Rough figures, taken from calculations and perturbed at random

[approximate DFT-HSE06] 4H-silicon carbide (space group P6_3mc), Al(Si)-B(Si): association energy (> 0 is attractive) for (Al(Si)–B(Si)) (q = -1) from Al(Si) (q = -1) + B(Si) (q = 0) = 0.62 eV
[approximate DFT-HSE06] hexagonal La2O3 (space group P-3m1), Ge on La's site next to Zr on La's site (remark: Ge_La–Zr_La(0) has rearranged away from the named sites; the host may rearrange around Ge_La–Zr_La(0); a level of Zr_La(0) may be missing): association energy (> 0 is attractive) for neutral defects = 2.68 eV
[approximate DFT-HSE06] gallium nitride, Fe(Ga)-V(Ga): association energy (> 0 is attractive) for E_F = E_v + E_g/2 = -0.14 eV
[approximate DFT-HSE06] rhombohedral perovskite LAO, V(La)-H(i) (remark: the host may rearrange around v_La–H_i(+1)): association energy (> 0 is attractive) for (V(La)–H(i)) (q = +1) from V(La) (q = 0) + H(i) (q = +1) = 1.74 eV
[approximate DFT-HSE06] zinc oxide, Ag(Zn)-Na(Zn) (remark: a level of Na_Zn may be missing): association energy (> 0 is attractive) for neutral defects = 1.1 eV
[approximate DFT-HSE06] beta-gallium(III) oxide, Be(Ga)-Zn(Ga): association energy (> 0 is attractive) for (Be(Ga)–Zn(Ga)) (q = -1) from Be(Ga) (q = 0) + Zn(Ga) (q = -1) = 0.17 eV
[approximate DFT-HSE06] 2H-tungsten disulfide, V(S)-V(W): association energy (> 0 is attractive) for (V(S)–V(W)) (q = -2) from V(S) (q = 0) + V(W) (q = -2) = 1.85 eV
[approximate DFT-HSE06] monoclinic HfO2 (space group P21/c), Si on Hf's site next to Y on Hf's site (remark: some electrons of Si_Hf–Y_Hf(-3) may be the host's own; some electrons of Si_Hf(-2) may be the host's own): association energy (> 0 is attractive) for (Si(Hf)–Y(Hf)) (q = -3) from Si(Hf) (q = -2) + Y(Hf) (q = -1) = -0.65 eV